## NaGeO3 (P-31m)
ML-r2SCAN results
remark: without LO-TO splitting
highest Γ-point phonon frequency: 843 cm⁻¹